Surrogate-model predictions

Compound	Symmetry	Case	Functional	Result
HfSiO$_{4}$	I4$_{1}$/amd, no. 141	Ge-Ni pair ($\mathrm{Ge_{Hf}}$–$\mathrm{Ni_{i}}$)	estimated HSE	binding energy (positive if they attract) (Ge_Hf(0) + Ni_i(+3) → Ge_Hf–Ni_i(+3)) 0.69 eV
Si2N2O	Cmc21	Y on Si's site next to a vacancy of Si	estimated HSE	binding energy (positive if they attract) (Y_Si(-1) + v_Si(-3) → Y_Si–v_Si(-4)) -0.49 eV
corundum (Al$_{2}$O$_{3}$)	-	As-Ca pair ($\mathrm{As_{Al}}$–$\mathrm{Ca_{Al}}$)	ML-estimated HSE	binding energy (positive if they attract) (As_Al(+2) + Ca_Al(+1) → As_Al–Ca_Al(+3)) -0.06 eV
C	Fd-3m	S on C's site next to interstitial Na	surrogate HSE	binding energy (positive if they attract) (S_C(+2) + Na_i(+1) → S_C–Na_i(+3)) -2.32 eV